Predictions of a model fitted to DFT (not calculations):

[ML-r2SCAN meta-GGA] Ag3Ga2Al (space group #59): plasma frequency ωp = 6.39 eV
[ML-r2SCAN meta-GGA] ordered TiGe0.0625Si1.9375 (space group #5): plasma frequency ωp = 3.29 eV
[ML-r²SCAN+U] (011)-oriented ordered K0.75Na0.25Mn2F7 surface (space group #64), from the bulk band edges: IP = 7.23 eV
[ML-r2SCAN meta-GGA] Sc3Rh5Si2 (space group P4/mbm), neutral Rh vacancy, Rh-rich: formation energy = 2.17 eV
[ML-HSE06 hybrid DFT] Al2S3 (space group R-3c), P on S's site (remark: further charges may be stable): charge-state transition level (+1/0) referenced to the VBM = 1.05 eV
[ML-HSE06 hybrid DFT] MgAl2Te4 (space group #33): ion-clamped dielectric constant = 6.27
[ML-r²SCAN+rVV10] Rb3Y2NpSe6 (space group C2/m): average electron effective mass = 0.54 m_0
[ML-r²SCAN+rVV10] Te4H8Cd3N6O10S2 (space group P21/c): average electron effective mass = 2.03 m_0